Estimates, from a fitted model

# ML-estimated heat conductivity [W/m·K]
Yb6FeSb2, 1.1
EuTiS3, 1.0
GaAg9S6, 0.29
BaMg2SiP2O10, 2.1
ZrNiGe, 6.7
Li2CuF4, 2.6
ZrPd5, 26
CsAgI2, 0.26
ZnO0.9S0.1, 11
MgHg4Se5, 0.8
Eu5Al2Sb6 (Pbam), 1.3
Rb2Ag2GeSe4, 0.39
KBaF3, 2.4
MgIn2Te4 (Fd-3m), 1.4
Y2GeP, 11
NaSn2BiH4O8, 1.4
SrGeAs2O8, 3.6
LiCdBi, 2.5
LiFe3F7, 2.3
CaMg8Ni6Sb10, 17
CsLi3Se2, 1.7
As5GaTe6, 1.0
TiAlPO6, 5.1
AlSiS3, 3.8